# ML estimates for possibly hypothetical materials (not first-principles results)

In2S3 in R-3m, (0001) surface / ML-RPBE / C adsorption energy (RPBE): 4.63 eV
Nd1 Ni12 Pd6 in #166, (02-21) surface / ML-DFT (r2SCAN) / energy of adsorption of NH3 (r²SCAN meta-GGA): -1.08 eV
Ca2 Ga6 Mn6 Tm1 in #69, (001) surface / ML-DFT (r2SCAN) / energy of adsorption of H2O (r²SCAN meta-GGA): -0.91 eV
P1 Pt1 in #62, (201) surface / ML-RPBE / C adsorption energy (RPBE): 3.30 eV
B3 C1 In1 Ni3 in #95, (110) surface / an ML model of the study of adsorption in HSE06 (starting from r2SCAN's structures) / energy of oxygen adsorption with the Heyd–Scuseria–Ernzerhof (HSE06) functional: -0.11 eV
NiZnGe2 in Pmn21, (101) surface / ML-RPBE / CH3 adsorption energy using the revised PBE functional of Hammer, Hansen and Nørskov: 0.75 eV
As25 P2 Sc27 in #1, (-111) surface / ML-RPBE / O adsorption energy (RPBE): -0.30 eV
Pd3Ge7 in Cmmm, (010) surface / ML-RPBE / N adsorption energy (RPBE): 1.10 eV
As4 Mg2 Sb4 Si2 Zn1 in #82, (321) surface / ML-RPBE / H adsorption energy (RPBE): -0.17 eV
Ag1 Ga4 in #74, (121) surface / ML-DFT (r2SCAN) / ΔE_H* (r2SCAN): 0.24 eV
RbZr2S3 in P-3m1, (10-10) surface / an ML model of the study of adsorption in HSE06+D4 (starting from r2SCAN's structures) / HSE06-D4 adsorption energy of CO: -1.47 eV
Al2 Mg1 O4 in #227, (100) surface / an ML model of the study of adsorption in HSE06 (starting from r2SCAN's structures) / energy of hydrogen adsorption with the Heyd–Scuseria–Ernzerhof (HSE06) functional: 0.69 eV
GaFeAg2 in Pmmn, (013) surface / an ML model of the study of adsorption in HSE06 (starting from r2SCAN's structures) / CH3 adsorption energy (HSE06): 0.77 eV
Eu1 O6 Ta2 in #123, (201) surface / ML-RPBE / CO adsorption energy using the revised PBE functional of Hammer, Hansen and Nørskov: -0.70 eV
Ge2 Hf1 Ni3 in #12, (100) surface / ML-RPBE / H adsorption energy (RPBE): -0.70 eV
Ge1 Ni2 in #194, (20-21) surface / ML-DFT (r2SCAN) / ΔE_S* (r2SCAN): -1.66 eV